Estimates, from a fitted model

Each compound, then its ML-estimated formation enthalpy [eV/at.]
Pnma Ag2UO4 | -1.97
U3Ca2Ge4H6O22 | -2.34
USiN4 | -1.09
Am2Se3 | -1.98
PtUSO8 | -1.88
UAg5SbO8 | -1.33
Pu3Ir | -0.53
ZnThCl6 | -2.10
AmI3 (americium triiodide) (R-3) | -1.47
U3Ge | -0.25
Bi4Pu3O12 | -2.39
PuKCs2Cl6 | -2.38
La2.95Th0.05Fe5O12 | -2.56
Th5Ge3 | -0.77
ThK2P2SeO5 | -2.60
AmF3 | -4.10